Machine-learning estimates, not calculations

crystal	theory	remark	work of separation [J/m²]
I4/mmm ZrAl3(001) on Pnnm CaCl2(100)	surrogate r2SCAN+rVV10	this method failed a lab check: work of separation	0.47
Ti(0001) on Y2SiO5(001) (X2 oxyorthosilicate structure)	surrogate r2SCAN+rVV10	this method failed a lab check: a work of adhesion's change between two substrates	1.81
cubic V3Ge(100) on a cubic Pd3Sn(111) substrate	surrogate r2SCAN+rVV10	-	3.29
orthorhombic NiSi(111) on an orthorhombic SrZnO2(001) substrate	surrogate r2SCAN+rVV10	this method failed a lab check: work of separation	2.17
trigonal BaMg2Bi2(10-11) on a tetragonal CuAlS2(101) substrate	surrogate r2SCAN+rVV10	-	0.65
CsCl-type HoRh(111) on a NaCl-type InTe(111) substrate	surrogate r2SCAN+rVV10	-	2.34
columbite-type CaNb2O6(010) on a tetragonal MgF2(100) substrate	surrogate r2SCAN+rVV10	-	0.88
hexagonal TaSi2(10-11) on an orthorhombic P(010) substrate	surrogate r2SCAN+rVV10	this method failed a lab check: work of separation	1.52
Ni2B(101)/Ba(110) interface	surrogate r2SCAN+rVV10	this method has passed no lab check, and failed one on pairs that react	2.48
cubic TbHg(100) on a kesterite-type Cu2ZnGeTe4(100) substrate	surrogate r2SCAN+rVV10	this method failed a lab check: work of separation	2.29
B2 HoHg(110) on a CsCl-type TbMg(111) substrate	surrogate r2SCAN+rVV10	-	2.14
cubic YZn(111) on an orthorhombic MoGe2(001) substrate	surrogate r2SCAN+rVV10	-	2.98
t-ZrO2(100) on an orthorhombic LiC(011) substrate	surrogate r2SCAN+rVV10	-	1.52
Pm-3m Ti3AlN(110) on P6/mmm BaAg5(0001)	surrogate r2SCAN+rVV10	-	2.61
Fm-3m TaN(100) on I4/mcm TlSe(211)	surrogate r2SCAN+rVV10	this method failed a lab check: work of separation	1.48
PdCoO2(01−12)/Zn(0001) interface	surrogate r2SCAN+rVV10	this method has passed no lab check, and failed one on pairs that react	1.41
Ag(001) on Nb2O5(100) (B-type pentoxide structure)	surrogate r2SCAN+rVV10	this method failed a lab check: a work of adhesion's change between two substrates	0.87
cubic Laves phase YPt2(111) on an α-Ti3AlC2(0001) substrate	surrogate r2SCAN+rVV10	-	4.95
R-3m RbLaS2(0001) on P63/mmc SrAgP(0001)	surrogate r2SCAN+rVV10	-	1.3
hexagonal SrPd5(11-21) on a monoclinic MgV2O6(001) substrate	surrogate r2SCAN+rVV10	this method failed a lab check: work of separation	1.22
P42/mnm MgF2(100) on P-3m1 BaMg2As2(10-11)	surrogate r2SCAN+rVV10	-	0.47
cubic CoSi(111) on a trigonal CaMg2N2(0001) substrate	surrogate r2SCAN+rVV10	this method failed a lab check: work of separation	2.53
RuSi(110)/Ni(001) interface	surrogate r2SCAN+rVV10	this method has passed no lab check, and failed one on pairs that react	4.24
F-43m GaN(110) on P-4m2 AlGaAs2(100) [zincblende (110)]	surrogate r2SCAN+rVV10	-	1.69